ML estimates for real and hypothetical materials (not first-principles results):

We ran ML-r2SCAN with HSE06's shift on Si0.46Se0.34Ge0.2 glass (remark: a learned potential made the glass; this method failed a lab check) and found that its predicted band gap energy by the Tauc method is 1.23 eV.

We ran ML-DFT (r2SCAN) on Mg9LaSr2(0001) (space group R-3m) and found that its workfunction is 2.68 eV.

When Mo replacing vanadium in apatite-type V3Sr5O12F (at the defect's most favorable μ limit) is calculated with ML-r2SCAN with HSE06 band edges (remark: further charges may be stable), the E_form (EF at midgap) is -1.10 eV.

We ran ML-r2SCAN+U, with HSE06's ε∞ on Fe4ErBaO7 (space group C2) and found that its static relative permittivity is 18.5.

When the In0.125Al0.6875Ga0.1875N/In0.25Al0.1875Ga0.5625N heterojunction on GaN(10−10) is calculated with ML-HSE06 with spin–orbit coupling (remark: this method failed a lab check), the VBM of the first layer relative to the second layer is -0.40 eV.

When NiKBr3 (space group P6_3/mmc) is calculated with ML-r2SCAN+U+rVV10, the B0 is 21.6 GPa.

When the In0.5Al0.5As0.9375P0.0625/Al0.0625Ga0.9375As0.4375Sb0.5625 heterojunction on InP(110) is calculated with ML-HSE06 with spin–orbit coupling (remark: this method failed a lab check), the VBM of the first layer relative to the second layer is -0.73 eV.

We ran ML-r2SCAN+rVV10 on C30H28Mg2S16 (space group C2) and found that its predicted band gap Eg is 2.35 eV.

When interstitial Mg diffusion in MgSe (space group F-43m) (ion charge: 2, path: the easiest) is calculated with ML-r2SCAN on a learned potential's paths, the migration energy barrier is 0.89 eV.

When a neutral O vacancy in CuNb2O6 (space group Immm) (O-rich) is calculated with ML-r2SCAN+U, the defect formation energy is 3.00 eV.

When Si0.51Al0.37Ta0.12O1.88 glass is calculated with ML-hybrid DFT (HSE06) (remark: a learned potential made the glass), the predicted Eg (with band tails) is 5.19 eV.

When In0.625Ga0.375As/GaAs0.3125Sb0.6875 on InP(001) is calculated with ML-HSE06 with spin–orbit coupling (remark: this method failed a lab check), the CBM of the second layer relative to the first layer is 0.65 eV.